# Predictions of a model fitted to DFT for possibly hypothetical materials

Ge3Bi2Te6 (space group R3), (10-10) surface, from the bulk band edges by ML-r²SCAN -> ionization energy 4.7 eV
hexagonal Al4C4Si (space group P63mc), (10-10) facet, from the bulk band edges by ML-HSE -> ionization energy 4.8 eV
orthorhombic Y3GaS6 (yttrium gallium sulfide) (space group Cmc21), (110) facet, from the bulk band edges by ML-r2SCAN+rVV10 -> ionization energy 6.1 eV
orthorhombic CuIO2Sr (space group Cmcm), (041) facet, from the bulk band edges by ML-r²SCAN -> ionization energy 5.7 eV
monoclinic BeK2S4Si (space group C2), (001) facet, from the bulk band edges by ML-HSE -> ionization energy 5.3 eV
triclinic AlB23Si5 (space group P1), (011) facet, from the bulk band edges by ML-r²SCAN -> ionization energy 5.4 eV
SiS2 (space group P21/c), (10-1) surface, from the bulk band edges by ML-r²SCAN -> ionization energy 7.1 eV
trigonal ScInWO6 (scandium indium tungsten oxide) (space group P-31c), (0001) facet, from the bulk band edges by ML-r²SCAN -> ionization energy 8.0 eV
orthorhombic CaCuSTe2Y (space group Cmcm), (001) facet, from the bulk band edges by ML-r²SCAN -> ionization energy 4.8 eV
monoclinic K2Li2NpTe4 (potassium lithium neptunium telluride) (space group C2/m), (110) facet, from the bulk band edges by ML-HSE -> ionization energy 4.7 eV
triclinic MgMnTe2 (magnesium manganese telluride) (space group P-1), (10-2) facet, from the bulk band edges by ML-r2SCAN+rVV10 -> ionization energy 5.4 eV
orthorhombic B4O7Sr (space group Pmn21), (110) facet, from the bulk band edges by ML-HSE -> ionization energy 7.6 eV